Machine-learning estimates for possibly hypothetical materials

formula & symmetry & case & functional & remark & result \\
\hline
a-HfLaOx (Hf:La = 96:4) & - & - & ML-r2SCAN+rVV10 & a learned potential made the glass & E-modulus 147 GPa \\
Re(0001) bonded to baddeleyite-structured HfO₂(−111) & - & - & ML-r2SCAN+rVV10 with HSE06 band edges & - & barrier height Φ_Bn 2.03 eV \\
Cu₃Au(111) bonded to brookite-structured TiO₂(110) & - & - & ML-r2SCAN+rVV10 & this method failed a lab check & work of separation 0.78 J/m^2 \\
rhombohedral In₃GaO₆ & R-3 & at 300 K & ML-r2SCAN+U & - & isotopically pure lattice thermal conductivity 11.7 W m-1 K-1 \\
TmPtGa5 & P4/mmm & (101) surface & ML-r2SCAN meta-GGA & - & work function Φ 3.72 eV \\
NaTaO3/LaAl0.25Sc0.75O3 on SrHfO3(001) & - & - & an ML model of a dielectric-dependent hybrid+SOC & this method failed a lab check & VBO (first layer relative to the second layer) 0.09 eV \\
KMn3Al2O8(OH)3 & P63/m & - & ML-r2SCAN+U & - & ΔH_f -2.19 eV per atom \\
tetragonal Rb₂BaCl₄ & I-42d & - & ML-r2SCAN+rVV10 & - & modulus of rigidity 11.7 GPa \\